Approximate values from a learned model for materials that may not exist (not first-principles results):

La2Hf5Nb4Sn2N9 [I-4m2, tetragonal] / ML-r²SCAN / predicted band gap 0.0 eV